Crystal & Theory & Remark & Result \\
\hline
β-Al$_{1.25}$In$_{0.25}$Ga$_{0.5}$O$_3$–β-Ga$_{1.75}$In$_{0.25}$O$_3$ heterointerface, strained to β-In$_{0.25}$Ga$_{1.75}$O$_3$ ($\bar{2}$01) & an ML model of a dielectric-dependent hybrid + SOC & this method failed a lab check & conduction band offset ΔE$_c$ (positive if lower in β-Al$_{1.25}$In$_{0.25}$Ga$_{0.5}$O$_3$) -0.75 eV \\
KNbO$_3$–SrZrO$_3$ heterointerface, strained to Ba$_{0.5}$Ca$_{0.5}$HfO$_3$ (001) & an ML model of a dielectric-dependent hybrid + SOC & this method failed a lab check & conduction band offset ΔE$_c$ (positive if lower in KNbO$_3$) 2.50 eV \\
Pb$_{0.5}$Ba$_{0.5}$ZrO$_3$–BaTiO$_3$ heterointerface, strained to AgNbO$_3$ (001) & an ML model of a dielectric-dependent hybrid + SOC & this method failed a lab check & conduction band offset ΔE$_c$ (positive if lower in Ba$_{0.5}$Pb$_{0.5}$ZrO$_3$) -1.18 eV \\
Sr0.5Ca0.5SnO3/CaZrO3 on AgTaO3(001) & an ML model of a dielectric-dependent hybrid + SOC & this method failed a lab check & conduction band offset ΔE$_c$ (positive if lower in Sr$_{0.5}$Ca$_{0.5}$SnO$_3$) 1.71 eV \\
SrSnO$_3$–PbHfO$_3$ heterointerface, strained to LaAlO$_3$ (001) & an ML model of a dielectric-dependent hybrid + SOC & this method failed a lab check & conduction band offset ΔE$_c$ (positive if lower in SrSnO$_3$) -0.18 eV \\
β-Al$_{0.75}$In$_{0.5}$Ga$_{0.75}$O$_3$–β-In$_{0.5}$Al$_{1.5}$O$_3$ heterointerface, strained to β-AlIn$_{0.25}$Ga$_{0.75}$O$_3$ ($\bar{2}$01) & an ML model of a dielectric-dependent hybrid + SOC & this method failed a lab check & conduction band offset ΔE$_c$ (positive if lower in β-Al$_{0.75}$In$_{0.5}$Ga$_{0.75}$O$_3$) 0.82 eV \\
β-Al0.5In0.25Ga1.25O3/β-Al1.5In0.5O3 on β-Ga2O3(−201) & an ML model of a dielectric-dependent hybrid + SOC & this method failed a lab check & conduction band offset ΔE$_c$ (positive if lower in β-Al$_{0.5}$In$_{0.25}$Ga$_{1.25}$O$_3$) 0.73 eV \\
KNbO3/BiScO3 on Sr0.5Ca0.5HfO3(001) & an ML model of a dielectric-dependent hybrid + SOC & this method failed a lab check & conduction band offset ΔE$_c$ (positive if lower in KNbO$_3$) 1.20 eV \\
β-Ga$_{1.5}$Al$_{0.5}$O$_3$–β-Al$_{1.25}$In$_{0.5}$Ga$_{0.25}$O$_3$ heterointerface, strained to β-Ga$_2$O$_3$ (001) & an ML model of a dielectric-dependent hybrid + SOC & this method failed a lab check & conduction band offset ΔE$_c$ (positive if lower in β-Al$_{0.5}$Ga$_{1.5}$O$_3$) 0.07 eV \\
CaZr0.5Ge0.5O3/CaZr0.75Ti0.25O3 on BaSn0.25Ti0.75O3(001) & an ML model of a dielectric-dependent hybrid + SOC & this method failed a lab check & conduction band offset ΔE$_c$ (positive if lower in CaZr$_{0.5}$Ge$_{0.5}$O$_3$) -1.20 eV \\
β-Al$_{1.5}$In$_{0.25}$Ga$_{0.25}$O$_3$–β-Ga$_{0.75}$Al$_{1.25}$O$_3$ heterointerface, strained to β-AlIn$_{0.25}$Ga$_{0.75}$O$_3$ ($\bar{2}$01) & an ML model of a dielectric-dependent hybrid + SOC & this method failed a lab check & conduction band offset ΔE$_c$ (positive if lower in β-Al$_{1.5}$In$_{0.25}$Ga$_{0.25}$O$_3$) 0.01 eV \\
LaAl0.5Sc0.5O3/Ba0.5Pb0.5Zr0.5Ge0.5O3 on AgNbO3(001) & an ML model of a dielectric-dependent hybrid + SOC & this method failed a lab check & conduction band offset ΔE$_c$ (positive if lower in LaAl$_{0.5}$Sc$_{0.5}$O$_3$) -1.49 eV \\
NaNbO$_3$–KTaO$_3$ heterointerface, strained to LaScO$_3$ (001) & an ML model of a dielectric-dependent hybrid + SOC & this method failed a lab check & conduction band offset ΔE$_c$ (positive if lower in NaNbO$_3$) 0.43 eV \\
β-Al$_{1.25}$In$_{0.5}$Ga$_{0.25}$O$_3$–β-Al$_{1.25}$In$_{0.25}$Ga$_{0.5}$O$_3$ heterointerface, strained to β-Ga$_2$O$_3$ (010) & an ML model of a dielectric-dependent hybrid + SOC & this method failed a lab check & conduction band offset ΔE$_c$ (positive if lower in β-Al$_{1.25}$In$_{0.5}$Ga$_{0.25}$O$_3$) 0.36 eV \\
KTaO$_3$–Pb$_{0.5}$Ca$_{0.5}$SnO$_3$ heterointerface, strained to PrScO$_3$ (001) & an ML model of a dielectric-dependent hybrid + SOC & this method failed a lab check & conduction band offset ΔE$_c$ (positive if lower in KTaO$_3$) 0.29 eV \\
β-Ga$_2$O$_3$–β-Ga$_{0.75}$Al$_{1.25}$O$_3$ heterointerface, strained to β-Al$_{0.75}$Ga$_{1.25}$O$_3$ (001) & an ML model of a dielectric-dependent hybrid + SOC & this method failed a lab check & conduction band offset ΔE$_c$ (positive if lower in β-Ga$_2$O$_3$) 1.18 eV \\